About these data: all values are estimated by a machine-learned model of the named method and are neither calculated nor measured. Some random noise has been added.

Going by ML-r2SCAN, the impurity-modified work of separation for In(101) on SrO(001) (rock salt structure) with a sheet density of 9.3e14 H atoms per cm² trapped beneath the film (remark: not checked against measurements) should be 0.2 J/m².
For an interface holding 12.3 atoms of Cl per square nanometre between Ni(111) and MgGa2O4(001) (spinel structure) (remark: not checked against measurements), the ML-r2SCAN separation energy per unit area (after relaxation, impurity kept on the side that minimizes the energy) is about 0.0 J/m2.
ML-r2SCAN+rVV10 puts the work of separation after relaxation for an interface holding 9.5 atoms of C per square nanometre between Os(0001) and Ga2O3(100) (β-gallia structure) (remark: this method failed a lab check: a work of adhesion's change between two substrates) at about 0.5 J/m².
If ML-r2SCAN is used for Ir(111) in contact with Al2O3(01-12) (corundum structure) across an interface containing 0.13 ML of O (remark: not checked against measurements), the resulting work of separation is about 0.65 J/m2.
